formula & symmetry & system & theory & remark & result \\
\hline
RuH$_4$Co(HCO$_2$)F$_2$ & C2/c & - & ML-HSE06 & - & estimated band gap 3.48 eV \\
Si$_{0.51}$Al$_{0.49}$O$_{0.7}$N$_{0.7}$ glass & - & - & ML-r2SCAN+rVV10 & a learned potential made the glass & density 2.97 g/cm³ \\
amorphous SiO$_{0.44}$N$_{1.04}$ on a GaAs substrate & - & - & ML-r2SCAN with hybrid band edges & a learned potential made the glass; this method failed a lab check & electron barrier 2.65 eV \\
FeAu$_3$Al & P6$_3$/mmc & - & ML-r2SCAN & - & formation energy -0.12 eV per atom \\
PbYTiO$_4$ & I4mm & - & ML-r2SCAN+U & - & plasma frequency 2.17 eV \\
Th$_3$PN$_3$ & R-3 & - & ML-r2SCAN & - & mean electron effective mass 0.55 electron masses \\
CaZrGeO$_5$ & P-1 & Pd$_{\mathrm{Ca}}$ defect & ML-HSE06 & further charges may be stable & transition level above valence band (+1/0) 1.81 eV \\
H$_{16}$C$_7$N$_3$O$_9$ & R3 & - & ML-HSE06 & - & estimated band gap 5.48 eV \\
film of AuCu on Ga$_2$AsSb(001) & - & - & ML-r2SCAN with HSE06 band edges & this method failed a lab check & electron barrier 0.19 eV \\
Li$_2$MgSc$_5$Si$_2$Ru$_{10}$ & Fm-3m & - & ML-r2SCAN & - & shear modulus 67 GPa \\
GaTaBr$_8$ & Cmcm & - & ML-r2SCAN & - & electronic permittivity by r2SCAN 3.70 \\
Se$_{55}$Sb$_{26}$Zr$_{19}$ glass & - & - & ML-r2SCAN+rVV10 & a learned potential made the glass & formation energy -0.64 eV/atom \\